Estimates for ideal, clean interfaces

With surrogate r2SCAN+rVV10, we obtain for a fcc Ag (111)/trigonal Ti3O (10-11) junction an interfacial work of separation of 2.84 J m⁻².
With surrogate r2SCAN+rVV10, we obtain for a C15 ScNi2 (111)/trigonal MgI2 (0001) junction (remark: this method failed a lab check: work of separation) an interfacial work of separation of 0.48 J m⁻².
With surrogate r2SCAN+rVV10, we obtain for Pb (001)/M′-fergusonite-structured YTaO4 (−111) (remark: this method failed a lab check: a work of adhesion's change between two substrates) an interfacial work of separation of 0.37 J m⁻².
With surrogate r2SCAN+rVV10, we obtain for a hexagonal C (0001)/C15 PrMg2 (111) junction an interfacial work of separation of 0.83 J m⁻².
With surrogate r2SCAN+rVV10, we obtain for Fm-3m MgO(100) on Pnma BaCeO3(001) an interfacial work of separation of 0.85 J m⁻².
Calculations on a hexagonal Hf5Si3 (10-10)/orthorhombic CrB (111) junction with surrogate r2SCAN+rVV10 yield an interfacial work of separation of 4.29 J m⁻².
With surrogate r2SCAN+rVV10, we obtain for F-43m BP(111)B on P63mc AlN(11-20) an interfacial work of separation of 1.49 J m⁻².
Calculations on an orthorhombic MoP2 (010)/cubic CsPbF3 (100) junction with surrogate r2SCAN+rVV10 (remark: this method failed a lab check: work of separation) yield an interfacial work of separation of 0.44 J m⁻².
With surrogate r2SCAN+rVV10, we obtain for a trigonal IrGe4 (10-11)/β′-TaRu (101) junction an interfacial work of separation of 3.35 J m⁻².
With surrogate r2SCAN+rVV10, we obtain for a tetragonal TiAlN2 (001) [rock salt (100)]/AlB2-type ThNi2 (0001) junction an interfacial work of separation of 3.49 J m⁻².
Calculations on an orthorhombic RuB2 (100)/rutile RuO2 (101) junction with surrogate r2SCAN+rVV10 yield an interfacial work of separation of 3.42 J m⁻².
Calculations on Fd-3m ScNi2(110) on R-3m TlErS2(0001) with surrogate r2SCAN+rVV10 (remark: this method failed a lab check: work of separation) yield an interfacial work of separation of 1.38 J m⁻².
With surrogate r2SCAN+rVV10, we obtain for a trigonal Ta2C (0001)/rhombohedral TlErS2 (0001) junction (remark: this method failed a lab check: work of separation) an interfacial work of separation of 1.15 J m⁻².
With surrogate r2SCAN+rVV10, we obtain for a cubic LuMg (100)/orthorhombic BaB2Se6 (001) junction (remark: this method failed a lab check: work of separation) an interfacial work of separation of 4.12 J m⁻².
Calculations on a cubic SrPd2 (111)/Heusler Co2FeGa (100) junction with surrogate r2SCAN+rVV10 yield an interfacial work of separation of 2.43 J m⁻².
With surrogate r2SCAN+rVV10, we obtain for a trigonal Co2AlSi2 (0001)/cubic TmAu (111) junction an interfacial work of separation of 2.86 J m⁻².
Calculations on a TaN (10-11) [P-62m]/cubic Si (110) junction with surrogate r2SCAN+rVV10 (remark: this method failed a lab check: work of separation) yield an interfacial work of separation of 2.77 J m⁻².
With surrogate r2SCAN+rVV10, we obtain for Pm-3m PrMg(100) on Pnma IrGe(011) an interfacial work of separation of 3.42 J m⁻².
Calculations on a hexagonal AlB2 (0001)/cubic GeTe (110) junction with surrogate r2SCAN+rVV10 (remark: this method failed a lab check: work of separation) yield an interfacial work of separation of 0.83 J m⁻².
With surrogate r2SCAN+rVV10, we obtain for a rhombohedral NiBr2 (0001)/tetragonal Sr4P2O (101) junction an interfacial work of separation of 0.48 J m⁻².
With surrogate r2SCAN+rVV10, we obtain for a β-W (110)/cubic Co2MnGa (110) junction an interfacial work of separation of 4.87 J m⁻².
Calculations on a hexagonal LiPd (10-10)/tetragonal Hf3Si2 (100) junction with surrogate r2SCAN+rVV10 yield an interfacial work of separation of 3.82 J m⁻².
Calculations on R-3m Bi4Se3(0001) on I41/a BaMoO4(101) with surrogate r2SCAN+rVV10 (remark: this method failed a lab check: work of separation) yield an interfacial work of separation of 0.28 J m⁻².
With surrogate r2SCAN+rVV10, we obtain for a fcc Cu (110)/cubic Tl2PtCl6 (110) junction (remark: this method failed a lab check: work of separation) an interfacial work of separation of 1.37 J m⁻².
With surrogate r2SCAN+rVV10, we obtain for a bcc Cr (111)/zinc-blende ZnTe (110) junction (remark: this method failed a lab check: work of separation) an interfacial work of separation of 1.63 J m⁻².
Calculations on a cubic LaRu2 (111)/hexagonal NbSe2 (0001) junction with surrogate r2SCAN+rVV10 yield an interfacial work of separation of 2.09 J m⁻².
Calculations on Cr (110)/scheelite-structured CaWO4 (001) with surrogate r2SCAN+rVV10 (remark: this method failed a lab check: a work of adhesion's change between two substrates) yield an interfacial work of separation of 1.73 J m⁻².
Calculations on a C15 MgCu2 (100)/cubic ErSb (100) junction with surrogate r2SCAN+rVV10 yield an interfacial work of separation of 1.66 J m⁻².
With surrogate r2SCAN+rVV10, we obtain for an orthorhombic Pt2Ge3 (201)/orthorhombic AuSn4 (010) junction an interfacial work of separation of 1.33 J m⁻².
With surrogate r2SCAN+rVV10, we obtain for a β-Mo2N (001)/cubic MgRh2O4 (100) junction (remark: this method failed a lab check: work of separation) an interfacial work of separation of 3.5 J m⁻².
Calculations on an α-B6O (01-12)/orthorhombic Bi2TeO6 (010) junction with surrogate r2SCAN+rVV10 yield an interfacial work of separation of 3.42 J m⁻².
Calculations on Pm-3m CsAu(110) on Pnma GeSe(100) with surrogate r2SCAN+rVV10 yield an interfacial work of separation of 0.46 J m⁻².